Machine-learning estimates, not calculations

Calculations on $\mathrm{V_{Si}}$-mediated $\mathrm{Ba_{Si}}$ diffusion in silicon (net charge -4) with estimated r²SCAN yield a migration barrier of 2.63 eV.

With surrogate r²SCAN, we obtain for Cr migration by the interstitial mechanism in SiC (P63mc) (4H, charge +3) a migration barrier of 3.12 eV.

With estimated HSE, we obtain for $\mathrm{V_{Zn}}$-mediated $\mathrm{Zr_{Zn}}$ diffusion in zinc selenide (doubly negative) a migration barrier of 1.75 eV.

Calculations on $\mathrm{V_{N}}$-mediated $\mathrm{Cl_{N}}$ diffusion in cubic boron nitride (F$\bar{4}$3m, no. 216) (zinc-blende, triply positive) with ML-estimated HSE yield a migration barrier of 7.08 eV.

Calculations on migration of the zirconium interstitial in gallium antimonide (singly positive) with ML-estimated HSE yield a migration barrier of 1.75 eV.

With ML-predicted r²SCAN, we obtain for migration of the chromium interstitial in cadmium telluride (singly positive) a migration barrier of 0.49 eV.

Calculations on migration of the niobium interstitial in trigonal lanthana (P$\bar{3}$m1, no. 164) (hexagonal, singly positive) with surrogate HSE yield a migration barrier of 1.62 eV.

Calculations on migration of the yttrium interstitial in trigonal silica (P3$_2$21, no. 154) (α-quartz, singly positive) with surrogate r²SCAN yield a migration barrier of 0.49 eV.

With ML-HSE, we obtain for migration of the lutetium interstitial in germanium (singly positive) a migration barrier of 1.53 eV.

Calculations on migration of the argon interstitial in aluminum arsenide (net charge 0) with ML-estimated HSE yield a migration barrier of 1.17 eV.

With estimated HSE, we obtain for migration of the manganese interstitial in tetragonal titanium dioxide (P4$_2$/mnm, no. 136) (rutile, doubly positive) a migration barrier of 1.1 eV.

With estimated r²SCAN, we obtain for migration of the iodine interstitial in zinc oxide (singly negative) a migration barrier of 0.92 eV.

With estimated r²SCAN, we obtain for migration of the nickel interstitial in monoclinic zirconium dioxide (P2$_1$/c, no. 14) (monoclinic, singly positive) a migration barrier of 2.4 eV.

Calculations on Ge migration by the interstitial mechanism in SnO2 (P42/mnm) (rutile, charge +4) with estimated r²SCAN yield a migration barrier of 0.51 eV.

Calculations on migration of the arsenic interstitial in tetragonal hafnium silicate (I4$_1$/amd, no. 141) (zircon-type, singly positive) with ML-estimated r²SCAN yield a migration barrier of 0.61 eV.

With ML-estimated r²SCAN, we obtain for migration of the nitrogen interstitial in magnesium oxide (triply negative) a migration barrier of 2.05 eV.

Calculations on migration of the chromium interstitial in rhombohedral aluminum oxide (R$\bar{3}$c, no. 167) (corundum, net charge 0) with ML-estimated r²SCAN yield a migration barrier of 2.95 eV.

With ML-predicted r²SCAN, we obtain for migration of the sulfur interstitial in cubic scandia (Ia$\bar{3}$, no. 206) (bixbyite, net charge 0) a migration barrier of 1.46 eV.

With surrogate r²SCAN, we obtain for migration of the molybdenum interstitial in monoclinic gallium(III) oxide (C2/m, no. 12) (β-phase, singly positive) a migration barrier of 0.8 eV.

Calculations on As migration by the interstitial mechanism in GeO2 (P3121) (α-quartz, charge +5) with ML-estimated r²SCAN yield a migration barrier of 1.48 eV.

With ML-estimated r²SCAN, we obtain for migration of the tin interstitial in zinc telluride (doubly negative) a migration barrier of 0.97 eV.

With ML-predicted r²SCAN, we obtain for Pt migration by the vacancy mechanism in ZrN (Fm-3m) (rock-salt, on N's site, paired with a vacancy of N) a migration barrier of 3.78 eV.

With ML-r²SCAN, we obtain for Na migration by the vacancy mechanism in Ir (Fm-3m) (fcc, on Ir's site, paired with a vacancy of Ir) a migration barrier of 2.55 eV.

With ML-HSE, we obtain for migration of the potassium interstitial in indium phosphide (singly positive) a migration barrier of 1.23 eV.